Estimated by a model fitted to DFT

When Ge on Si's site next to Nb on Si's site in alpha-quartz SiO2 in P3221 is calculated with ML-estimated hybrid DFT (HSE06) (remark: shallow levels aren't counted), the transition level above valence band (0/-1) is 5.7 eV.
When the Ge–Mn complex (GeSr–MnSr) in antiferrodistortive strontium titanium trioxide is calculated with surrogate hybrid DFT (HSE06), the binding energy (positive if they attract) (Ge_Sr(+2) + Mn_Sr(+2) → Ge_Sr–Mn_Sr(+4)) is 0.15 eV.
We ran estimated hybrid DFT (HSE06) on V_Al-mediated Mn_Al diffusion in corundum aluminum(III) oxide (q=+1) and found that its migration barrier is 2.81 eV.
When the Ni–Be complex (Ni_Ga–Beᵢ) in zinc blende gallium(III) antimonide is calculated with estimated hybrid DFT (HSE06), the binding energy (positive if they attract) (Ni_Ga(-1) + Be_i(+2) → Ni_Ga–Be_i(+1)) is 0.66 eV.
We ran ML-hybrid DFT (HSE06) on the In–Sc complex (InZn–ScZn) in zinc blende ZnSe in F4̄3m (remark: shallow levels aren't counted) and found that its transition level above valence band (+2/+1) is 2.38 eV.
When the P–Li complex (P_Ge–Liᵢ) in α-germanium is calculated with ML-estimated hybrid DFT (HSE06), the binding energy (positive if they attract) (Fermi level at the conduction band's bottom) is 0.02 eV.
We ran ML-hybrid DFT (HSE06) on the Ca–Na complex (CaIn–NaIn) in bixbyite diindium trioxide in Ia3̄ (remark: shallow levels aren't counted) and found that its transition level above valence band (-2/-3) is 1.89 eV.
We ran ML-predicted hybrid DFT (HSE06) on the vacancy–Ni complex (V_Ga–Niᵢ) in monoclinic gallium sesquioxide (remark: shallow levels aren't counted) and found that its transition level above valence band (0/-1) is 1.64 eV.
We ran estimated hybrid DFT (HSE06) on the Be–F complex (Beᵢ–Fᵢ) in wurtzite gallium mononitride and found that its binding energy (positive if they attract) (Be_i(+2) + F_i(-1) → Be_i–F_i(+1)) is 1.62 eV.
We ran surrogate hybrid DFT (HSE06) on the C–Cu complex (CO–CuLa) in rhombohedral lanthanum aluminium oxide and found that its binding energy (positive if they attract) (Fermi level at the conduction band's bottom) is 0.09 eV.
We ran estimated hybrid DFT (HSE06) on substitutional Cl adjacent to substitutional vanadium in carbon (C) in Fd3̄m (remark: shallow levels aren't counted) and found that its transition level above valence band (+3/+2) is 0.57 eV.
We ran estimated hybrid DFT (HSE06) on Ca on Al's site next to interstitial F in zinc-blende AlAs in F-43m and found that its binding energy (positive if they attract) (Ca_Al(0) + F_i(+1) → Ca_Al–F_i(+1)) is 0.63 eV.
We ran ML-DFT (r2SCAN) on diffusion of interstitial Br in orthorhombic yttrium(III) fluoride (q=-1) and found that its migration barrier is 0.79 eV.
We ran estimated hybrid DFT (HSE06) on the Mg–W complex (MgIn–WIn) in indium gallium zinc oxide (InGaZnO₄) in P2/m (ordered alloy structure) and found that its binding energy (positive if they attract) (Fermi level at mid-gap) is 1.13 eV.
When the vacancy–Cl complex (V_Si–Clᵢ) in 4H-carborundum in P6₃mc is calculated with ML-hybrid DFT (HSE06) (remark: shallow levels aren't counted), the transition level above valence band (-1/-2) is 2.72 eV.
We ran ML-predicted hybrid DFT (HSE06) on the Li–W complex (LiTi–WTi) in anatase titanium(IV) oxide in I4₁/amd (remark: shallow levels aren't counted) and found that its transition level above valence band (-1/-2) is 3.59 eV.